## rhombohedral SmCTeO$_{3}$F$_{3}$ (R$\bar{3}$, rhombohedral)
ML-r²SCAN+rVV10 results
remark: 4f levels left out
estimated bandgap: 4.0 eV

## monoclinic Mg$_{6}$Al$_{3}$BAs$_{3}$N$_{13}$ (Cc, monoclinic)
ML-r²SCAN results
electron band mass: 0.4 m₀

## orthorhombic BaLa$_{4}$O$_{7}$ (barium lanthanum oxide) (Pmn2$_{1}$, orthorhombic)
an ML model of a calculation of effective masses (r²SCAN on HSE06's structure, without spin-orbit coupling) results
⟨m$_{h}$*⟩: 4 m₀

## Ba3MgFe6S13 (C2/m)
ML-HSE06 with spin-orbit coupling where it matters, averaged at 300 K, over all directions results
average hole effective mass (HSE06): 2.3 m₀

## GaP/Ta$_{2}$O$_{5}$ interface
ML-r²SCAN with hybrid band edges results
remark: a learned potential made the glass; this method failed a lab check
electron injection barrier: 0.6 eV

## monoclinic Y-Sc-Bi-Ru compound Y$_{10}$Sc$_{5}$Bi$_{6}$Ru$_{3}$ (Cm, monoclinic)
ML-r²SCAN+rVV10 results
compression modulus: 69 GPa

## Na4WO5 (P-1), interstitial O
ML-HSE06 results
remark: further charges may be stable
(+/0) defect level above the top of the valence band: 1.4 eV

## triclinic Ag$_{2}$AlSbSe$_{4}$ (P1, triclinic)
ML-r²SCAN+rVV10 results
electron band mass: 0.5 m₀

## ZnGe2O5 (Pmma)
ML-HSE06 results
formation enthalpy: -1.6 eV/atom

## orthorhombic Sr-Mg-Bi compound SrMgBi$_{2}$ (Fdd2, orthorhombic)
ML-HSE06 results
estimated bandgap: 0.0 eV

## monoclinic TiAl$_{2}$S$_{5}$ (titanium aluminum sulfide) (P2$_{1}$/m, monoclinic)
ML-r²SCAN results
ε$_{∞}$: 7.9

## Hf2AlIr3 (R-3m), (12-32) surface
ML-r²SCAN results
work function φ: 4.2 eV

## TiB(001) on top of tetragonal PbTiO$_{3}$(100)
ML-r²SCAN+rVV10 with HSE06 band edges results
remark: this method failed a lab check
n-type Schottky barrier height: 0.3 eV

## orthorhombic ZnNiPtO$_{4}$ (zinc nickel platinum oxide) (Imma, orthorhombic)
ML-r²SCAN+U results
electron band mass: 0.6 m₀

## amorphous Si67P15B15Co3
ML-r²SCAN results
remark: a learned potential made the glass
ρ: 3.8 g/cm³

## rhombohedral ZnAlPSe (R3m, rhombohedral), chromium on the aluminum site
ML-r²SCAN with HSE06 band edges results
remark: further charges may be stable
(+/0) defect level above the top of the valence band: 0.8 eV

## monoclinic AgZnBSe$_{3}$ (Cc, monoclinic)
ML-r²SCAN results
electron band mass: 0.22 m₀

## In0.75Ga0.25P/Al0.5Ga0.5As0.5Sb0.5 on GaAs(110)
ML-HSE06 + spin-orbit coupling results
remark: this method failed a lab check
E$_{c}$(Al$_{0.5}$Ga$_{0.5}$As$_{0.5}$Sb$_{0.5}$) - E$_{c}$(In$_{0.75}$Ga$_{0.25}$P): 0.1 eV

## RhO$_{2}$ in contact with diamond(001)
ML-r²SCAN with HSE06 band edges results
remark: this method failed a lab check
n-type Schottky barrier height: 3.8 eV

## triclinic Ba$_{3}$Ti$_{2}$Ni$_{3}$O$_{10}$ (barium titanium nickel oxide) (P$\bar{1}$, triclinic)
ML-r²SCAN+U results
compression modulus: 95 GPa

## ZrO$_{2}$ with an Al$_{3}$Rh metal gate, with 2 interfacial O atoms per nm²
ML-r²SCAN results
remark: a learned potential made the glass
work of separation W$_{sep}$ without relaxation: 2.9 J m-2

## monoclinic Mn$_{3}$Cd$_{2}$Si$_{2}$Se$_{9}$S (P2$_{1}$, monoclinic), nitrogen on the selenium site
ML-r²SCAN+rVV10 with HSE06 band edges results
remark: further charges may be stable
acceptor ionization energy (0/−): 0.3 eV

## Pm-3m KMgF3(100) on Cmcm NbB(010), fit 2
ML-r²SCAN+rVV10 results
remark: this method failed a lab check
work of separation W$_{sep}$: 1.3 J m-2

## orthorhombic La$_{2}$BeTe$_{4}$ (lanthanum beryllium telluride) (Pnma, orthorhombic), (001) surface plane
ML-r²SCAN+rVV10 results
surface energy per unit area: 0.5 J m-2